These calculated values have been blurred a little, so none is exact

Task: estimate the approximate HSE06 result for an empty Hf lattice site adjacent to Sn substituting for Hf in m-HfO2 (remark: Sn_Hf–v_Hf(-4) may not be converged; some electrons of Sn_Hf–v_Hf(-6) may be the host's own; Sn_Hf–v_Hf(-6) may not be converged; Sn_Hf–v_Hf can rearrange into a lower defect; the host may rearrange around Sn_Hf–v_Hf(-6)).
Answer: transition level above valence band (-4/-6) 4.9 eV

Q: What does approximate HSE06 give for the -1 state of interstitially diffusing F in α-Al2O3?
A: The diffusion barrier (in all three dimensions) is 2.46 eV.